Machine-learning estimates, not calculations

GeO2 [P4_2/mnm, No. 136], V_Ge-mediated Cd_Ge diffusion, rutile, -6 charge state / estimated r2SCAN / migration barrier 2.4 eV
2H-MoS2 [P6_3/mmc, No. 194], interstitial carbon paired with lithium replacing molybdenum / ML-predicted HSE06 / binding energy Eb (EF at midgap, energy released on pairing) 3.28 eV
zinc-blende InP [F-43m], As on In's site next to W on In's site / ML-predicted HSE06 (remark: shallow levels aren't counted) / ε(+/0) − Ev 1.28 eV
θ-Al2O3 [C2/m, No. 12], oxygen vacancy paired with zinc replacing aluminum / surrogate HSE06 / binding energy Eb (neutral pair from neutral constituents, energy released on pairing) 3.49 eV
zincblende ZnS, interstitial potassium paired with tungsten replacing zinc / ML-predicted HSE06 / binding energy Eb (W_Zn^2+ + K_i^+ ⇌ (W_Zn–K_i)^3+, energy released on pairing) -0.7 eV
SiC [P63mc], Cr migration by the vacancy mechanism, 4H, on Si's site, paired with a vacancy of Si, charge +1 / ML-estimated r2SCAN / migration barrier 5.34 eV
Y2O3 [Ia-3, No. 206], Co_i migration, bixbyite, neutral / ML-predicted r2SCAN / migration barrier 0.83 eV
In2O3 [Ia-3, No. 206], Sr_i migration, bixbyite, +2 charge state / ML-estimated r2SCAN / migration barrier 1.78 eV
monoclinic HfO2 [P2_1/c, No. 14], interstitial beryllium paired with calcium replacing hafnium / ML-predicted HSE06 / binding energy Eb (Fermi level at the host's own trapped hole's level, energy released on pairing) 0.34 eV
diamond-cubic Ge [Fd-3m, No. 227], interstitial potassium paired with interstitial hydrogen / surrogate HSE06 / binding energy Eb (H_i^+ + K_i^+ ⇌ (H_i–K_i)^2+, energy released on pairing) -0.01 eV
baddeleyite (ZrO2), interstitial potassium paired with interstitial potassium / ML-HSE06 (remark: shallow levels aren't counted) / ε(2+/0) − Ev 4.84 eV
rhombohedral LaAlO3 [R-3c], Li on La's site next to Nb on Al's site / ML-predicted HSE06 (remark: shallow levels aren't counted) / ε(3+/2+) − Ev 0 eV